None of the values below was calculated or measured; each is a machine-learned estimate of what the named method would yield. Some random noise has been added.

The segregation energy per dopant atom that surrogate r2SCAN assigns to a single Nb interstitial at the interface of Ge(111) with an overlayer of Ti2Pd (remark: an idealized interface) is -3.48 eV.
For reference, the surrogate r2SCAN best-site segregation energy for amorphous Sc0.9Al0.1O1.5 on Si(001) with one N atom in place of a host Si atom at the interface (remark: an idealized interface; a learned potential made the glass) is about -1.5 eV.
The surrogate HSE06 data give the binding energy (separated minus paired, all defects neutral) for the nearest-neighbour configuration of Y at a site normally held by Ge and one Zr atom in place of a host Ge atom in germanium as 2.57 eV.
For the As_Si substitutional defect where AuCu (relaxed from COD 9004223) meets Si(001) (remark: an idealized interface), the bulk-to-interface transfer energy (dopant energy at the best interface site minus that in the semiconductor) expected from surrogate r2SCAN is about -0.80 eV.
In the surrogate r2SCAN description of a single O interstitial at the plane of contact between YIn (relaxed from COD 1539397) and Si(111) (remark: an idealized interface), the interface segregation energy (referenced to the dopant inside the semiconductor, negative if the best interface site attracts it) is about -2.3 eV.
The surrogate r2SCAN+rVV10 functional places the relaxed adhesion energy (work per area to split the interface, minimized over which surface keeps the impurity) for the Cu(111)/trigonal boria-type B2O3(01-11) stack with 11.5 atoms/nm² of S between the layers (remark: this method failed a lab check: a work of adhesion's change between two substrates) at 0.5 J/m².
If surrogate HSE06 is used for the complex formed when an extra vanadium atom between lattice sites joins a vacancy with three Ga on neighbouring lattice sites in Ge (Fd-3m), the resulting neutral-interstitial binding energy is 1.91 eV.
In this work, the segregation energy (minimum dopant energy over interface sites minus its energy within the semiconductor) for a substitutional N atom at the amorphous SiO1.22N0.52/Si(001) interface (remark: an idealized interface; a learned potential made the glass) at the surrogate r2SCAN level is -2.11 eV.
Note on a substitutional Bi atom at the interface between Zn and Si(110) (remark: an idealized interface): segregation energy per atom (most stable interface position minus a position inside the semiconductor) with surrogate r2SCAN is about -1.6 eV.
Turning to Nb(110) on delafossite-type PtCoO2(01-12) with B at a dose of 2.9e14 cm^-2 trapped beneath the film (remark: this method has passed no lab check, and failed one on pairs that react), the surrogate r2SCAN+rVV10 work of adhesion (energy per area to part the interface into relaxed surfaces, leaving the impurity where the energy is lower) amounts to 3.7 J/m2.
The surrogate r2SCAN+rVV10 number for the work of adhesion (energy per area to part the interface into relaxed surfaces, leaving the impurity where the energy is lower) of the Sr(001)/rock salt-type TiC(001) junction incorporating 7.1 N atoms per square nanometre (remark: this method has passed no lab check, and failed one on pairs that react) is 1.3 J/m².
We report the surrogate HSE06 binding energy (separated minus paired, all defects neutral) for Si (Fd-3m) with an extra Nb atom between lattice sites sitting right next to substitutional Mo as 2.7 eV.
The surrogate r2SCAN+rVV10 number for the relaxed film-substrate work of separation of an interface holding 10.0 atoms/nm² of S between Ti(0001) and Sr-ended SrHfO3(010) (orthorhombic perovskite structure) (remark: this method failed a lab check: a work of adhesion's change between two substrates) is 1.1 J/m2.
